Calculated results with some random noise added

When Mg on Hf's site next to interstitial Li in monoclinic HfO2 (P21/c) is calculated with approximate HSE (remark: the host may rearrange around Mg_Hf–Li_i(+1)), the pairing energy (positive if bound) for Mg_Hf× + Liᵢ• -> (Mg_Hf-Liᵢ)• is 0.6 eV.
When Cl on O's site next to F on O's site in monoclinic ZrO2 (P21/c) is calculated with approximate HSE (remark: the host may rearrange around Cl_O(+3)), the pairing energy (positive if bound) for Cl_O••• + F_O• -> (Cl_O-F_O)•••• is -0.33 eV.
We ran approximate HSE on a scandium-on-gallium substitution complexed with a phosphorus-on-nitrogen substitution in α-gallium nitride and found that its pairing energy (positive if bound) for P_N× + Sc_Ga× -> (P_N-Sc_Ga)× is 0.08 eV.